Ga1 H7 Rb1 Sm1 (P2<sub>1</sub>/c) by ML-r²SCAN shifted to the HSE06 gap → direct absorption coefficient at 589 nm 0.0 per μm
Ge1 O7 Ta2 (P2<sub>1</sub>/c) by ML-r²SCAN+rVV10 shifted to the HSE06 gap → direct absorption coefficient at 589 nm 0.0 per μm